## beta-CaB4O7, oxygen-site nitrogen
ML-HSE06 results
remark: further charges may be stable
transition level above valence band (0/-1): 2.32 eV

## cubic Ge (Fd-3m), substitutional boron atom
ML-HSE06 results
remark: further charges may be stable
transition level above valence band (0/-1): 0.01 eV